Estimated by a model fitted to DFT

Task: estimate the ML-r2SCAN+rVV10 result for Cmcm BaPd(010) on Pm-3m Ti3AlC(110).
Answer: work of separation 1.82 J/m²

Q: What does ML-r2SCAN+rVV10 give for NbP (001) (I4_1md) on MgAu (111) (Pm-3m)?
A: The work of separation is 2.97 J/m².

Q: What does ML-r2SCAN+rVV10 give for CuAl2 (110) (I4/mcm) on CrB (021) (Cmcm)?
A: The work of separation is 4.65 J/m².

Task: estimate the ML-r2SCAN+rVV10 result for Zr3Te (110) (I-4) on Bi2SiO5 (100) (Cmc2_1) (remark: this method failed a lab check: work of separation).
Answer: work of separation 4.96 J/m²

Q: What does ML-r2SCAN+rVV10 give for InGaP2 (100) (P-4m2) [zincblende (110)] on ZnAl2S4 (110) (Fd-3m)?
A: The work of separation is 0.65 J/m².

Task: estimate the ML-r2SCAN+rVV10 result for P6/mmm Li3N(11-20) on P63/m Sr3GaN3(0001).
Answer: work of separation 1.36 J/m²

Q: What does ML-r2SCAN+rVV10 give for PtAl (110) (P2_13) on ZrTe3 (10-1) (P2_1/m)?
A: The work of separation is 1.51 J/m².

Q: What does ML-r2SCAN+rVV10 give for PtAl (110) (P2_13) on ZnGa2O4 (110) (Fd-3m) (remark: this method failed a lab check: work of separation)?
A: The work of separation is 2.06 J/m².

Task: estimate the ML-r2SCAN+rVV10 result for Fm-3m Au(110) on P63/mcm Zr5Al3C(0001).
Answer: work of separation 3.78 J/m²

Q: What does ML-r2SCAN+rVV10 give for Fm-3m Cu(100) on F-43m CdSe(110) (remark: this method failed a lab check: work of separation)?
A: The work of separation is 1.35 J/m².

Q: What does ML-r2SCAN+rVV10 give for Au (110) (Fm-3m) on GdAlO3 (100) (Pnma) (remark: this method failed a lab check: work of separation)?
A: The work of separation is 1.09 J/m².

Q: What does ML-r2SCAN+rVV10 give for Fm-3m YSe(100) on Fdd2 Y3Ge5(011)?
A: The work of separation is 1.33 J/m².

Task: estimate the ML-r2SCAN+rVV10 result for Imm2 Cu2SnTe3(010) on P63/mmc Mg(0001).
Answer: work of separation 0.84 J/m²

Task: estimate the ML-r2SCAN+rVV10 result for Cu3Au (100) (Pm-3m) on Ho2O2Se (01-11) (P-3m1) (remark: this method failed a lab check: work of separation).
Answer: work of separation 1.48 J/m²

Task: estimate the ML-r2SCAN+rVV10 result for Fm-3m LaMg3(111) on Fm-3m Ir(111).
Answer: work of separation 3.85 J/m²

Task: estimate the ML-r2SCAN+rVV10 result for Fm-3m DyH2(110) on Fd-3m ZrW2(110).
Answer: work of separation 2.91 J/m²

Task: estimate the ML-r2SCAN+rVV10 result for NbRu (101) (P4/mmm) on BP (100) (F-43m) (remark: this method failed a lab check: work of separation).
Answer: work of separation 4.23 J/m²

Task: estimate the ML-r2SCAN+rVV10 result for HoTl (110) (Pm-3m) on Pd7Se2 (10-1) (P2_1/c).
Answer: work of separation 3.13 J/m²

Q: What does ML-r2SCAN+rVV10 give for HfO2 (110) (Pca2_1) on K3OI (100) (Pm-3m)?
A: The work of separation is 1.95 J/m².

Q: What does ML-r2SCAN+rVV10 give for GeSe (001) (Pnma) on Ag2BaS2 (0001) (P-3m1)?
A: The work of separation is 0.45 J/m².

Q: What does ML-r2SCAN+rVV10 give for Fm-3m KI(100) on Fd-3m ZnAl2S4(100)?
A: The work of separation is 0.28 J/m².

Q: What does ML-r2SCAN+rVV10 give for TiTe2 (0001) (P-3m1) on AuSn (0001) (P6_3/mmc)?
A: The work of separation is 0.88 J/m².

Task: estimate the ML-r2SCAN+rVV10 result for MoSi2 (001) (I4/mmm) on Mo3Al2C (100) (P4_132).
Answer: work of separation 3.83 J/m²

Q: What does ML-r2SCAN+rVV10 give for V (100) (Im-3m) on SrAs (10-10) (P-62m) (remark: this method failed a lab check: work of separation)?
A: The work of separation is 2.03 J/m².

Q: What does ML-r2SCAN+rVV10 give for Ge (111) (Fd-3m) on PrBr3 (10-10) (P6_3/m)?
A: The work of separation is 0.36 J/m².

Task: estimate the ML-r2SCAN+rVV10 result for Pt2Ge (10-10) (P-62m) on HfGe2 (010) (Cmcm).
Answer: work of separation 3.28 J/m²

Task: estimate the ML-r2SCAN+rVV10 result for Fm-3m Pd(111) on F-43m TiNiSn(110) (remark: this method failed a lab check: work of separation).
Answer: work of separation 4.18 J/m²

Q: What does ML-r2SCAN+rVV10 give for AgInO2 (01-12) (R-3m) on RbCaF3 (100) (Pm-3m)?
A: The work of separation is 0.94 J/m².

Task: estimate the ML-r2SCAN+rVV10 result for ZnGa2O4 (001) with a Ca (001) overlayer (remark: this method failed a lab check: a work of adhesion's change between two substrates).
Answer: work of separation 1.8 J/m²

Task: estimate the ML-r2SCAN+rVV10 result for Fm-3m HgF2(111) on R-3c PrAlO3(0001).
Answer: work of separation 2 J/m²

Q: What does ML-r2SCAN+rVV10 give for V3B4 (001) (Immm) on TiRe (111) (Pm-3m)?
A: The work of separation is 5.61 J/m².

Q: What does ML-r2SCAN+rVV10 give for MoSi2 (101) (I4/mmm) on Y4C5 (100) (Pbam)?
A: The work of separation is 2.06 J/m².